Neural-network predictions.

Within ML-r2SCAN, NaGaSb2O6 (Fdd2) is found to have a static dielectric constant κ of 15.4.
Within ML-r2SCAN, HoLiO2 (Pna21) is found to have a static dielectric constant κ of 10.5.
Within ML-r2SCAN, lithium digermanate (Imm2) is found to have a static dielectric constant κ of 6.7.
Within ML-r2SCAN and r2SCAN+rVV10, bismuth trifluoride (P63/m) is found to have a static dielectric constant κ of 25.2.
Within ML-r2SCAN, MoSe9W2 (Cc) is found to have a static dielectric constant κ of 10.8.
Within ML-HSE06, AgBTe2 (I-42d) is found to have a static dielectric constant κ of 10.3.
Within ML-r2SCAN, Ag5S4Sb (Immm) is found to have a static dielectric constant κ of 47.0.
B4MgTa3O12 (P-1) was studied in ML-r2SCAN+U and HSE06, where its static dielectric constant κ equals 11.0.
cadmium orthogermanate (Fddd) was studied in ML-r2SCAN, where its static dielectric constant κ equals 11.2.
Within ML-PBEsol+U, ErO(OH) (P21/m) is found to have a static dielectric constant κ of 14.6.
Bi2FeHfO6 (P21/c) was studied in ML-r2SCAN+U and HSE06, where its static dielectric constant κ equals 63.2.
Within ML-r2SCAN+U, with PBEsol+U's ε∞, CrMg19O20 (P42/mmc) is found to have a static dielectric constant κ of 10.3.
Within ML-r2SCAN+U and HSE06, Co2K2Na4O5 (P42/mnm) is found to have a static dielectric constant κ of 9.8.
HgMgS2 (P-4m2) was studied in ML-r2SCAN, where its static dielectric constant κ equals 12.0.
La2SnF8 (P-1) was studied in ML-r2SCAN and r2SCAN+rVV10, where its static dielectric constant κ equals 18.2.
HfTi2Pd4Sb4 (I-42m) was studied in ML-r2SCAN, where its static dielectric constant κ equals 22.6.
Within ML-r2SCAN, Ca3Al2O6 (I4/mmm) is found to have a static dielectric constant κ of 16.0.
FrHO7S2 (P-1) was studied in ML-r2SCAN, where its static dielectric constant κ equals 5.42.
Within ML-HSE06, BiGdO3 (Pnma) is found to have a static dielectric constant κ of 33.0.
AgCl4I5 (C2221) was studied in ML-HSEsol, where its static dielectric constant κ equals 11.2.
Within ML-r2SCAN+U, CuMo2O17V4 (Ama2) is found to have a static dielectric constant κ of 12.5.
CeN4Pu2 (Fd-3m) was studied in ML-r2SCAN, where its static dielectric constant κ equals 38.3.
Within ML-r2SCAN, Co2MgNiO6 (P-1) is found to have a static dielectric constant κ of 12.8.
Within ML-r2SCAN and r2SCAN+rVV10, antimony triazide (R-3) is found to have a static dielectric constant κ of 10.4.